Surrogate-model predictions

We ran ML-predicted r2SCAN+rVV10 on a Ni(111) coating on Li₃PO₄(110) (remark: this method failed a lab check: a work of adhesion's change between two substrates) and found that its ideal work of separation is 0.65 J/m2.